We used a machine-learned model to estimate what the named method would give for every value below; these are not calculations or measurements. Some random noise has been added.

Within the ML-hybrid DFT (HSE06) approximation, the pair binding energy (positive = bound) for neutral defects for Cu on Ge's site next to Li on Ge's site in diamond-cubic Ge (Fd-3m) takes the value 1.2 eV.
We report the ML-DFT (r2SCAN) interfacial dopant segregation energy for an interstitial iron atom located at the Si (110)/EuSi2 boundary (remark: an idealized interface) as -2.99 eV.
Note that the ML-hybrid DFT (HSE06) defect-pair binding energy for hydrogen substituting for Mo in the first coordination shell of an extra vanadium atom on the monolayer in 1L MoTe2 (remark: all defects neutral) is 3.3 eV.
As for zinc at a site normally held by Ge at the plane of contact between WSi2 (MoSi2 type) and Ge (110) (remark: an idealized interface), the interfacial segregation energy with ML-DFT (r2SCAN) comes out at -1.2 eV.
Q: What is the ML-hybrid DFT (HSE06) total binding energy (fully separated minus clustered, neutral charge states throughout) for a dopant-vacancy complex of composition P2In2V in diamond-cubic Ge (Fd-3m)? A: 4.88 eV.
System: the chromium interstitial at the junction of PtAl2 (relaxed from COD 9009032) and Si (110) (remark: an idealized interface); functional: ML-DFT (r2SCAN); segregation energy (final minus initial energy as the dopant leaves the semiconductor interior for the best interface site): -1.9 eV.
The entry for the N–Mo complex (N_i–Mo_Sn) in rutile tin dioxide (P42/mnm) records the ML-hybrid DFT (HSE06) binding energy (positive if they attract) (between neutral defects) as about 1.94 eV.
The interfacial segregation energy for the Ru_i defect at the junction of Yb and Si (111) (remark: an idealized interface), according to ML-DFT (r2SCAN), is -2.69 eV.
For the separation energy per unit area (after relaxation, impurity kept on the side that minimizes the energy) for Au (001) on Nb2C (01-12) (anti-CdI2 type) with a sheet density of 1.2e15 sulfur atoms per cm² between them (remark: this method has passed no lab check, and failed one on pairs that react), the ML-r2SCAN+rVV10 value is 0.7 J/m2.
The ML-DFT (r2SCAN) data give the minimum segregation energy (interface minus semiconductor interior, at the most favourable site) for the TiCu2Al/Si (111) interface with the S_i defect (remark: an idealized interface) as -1.9 eV.
With the ML-hybrid DFT (HSE06) functional, the overall binding energy for a cluster of one Ge and three Zn substituted next to a vacancy in Si (remark: all defects neutral) works out to 6.1 eV.
[ML-hybrid DFT (HSE06)] The binding energy (positive if they attract) (between neutral defects) for As on Ge's site next to Pd on Ge's site in zinc-blende SiGe (F-43m, an ordered alloy) is 1.1 eV.
